The (031) face of Sb3B (space group Pnma) was studied in ML-RPBE, where its vacuum work function equals 4.31 eV.
Within ML-r2SCAN meta-GGA, HfGeAs (space group P4/nmm) is found to have a room-temperature resistivity of 20.2 μΩ·cm.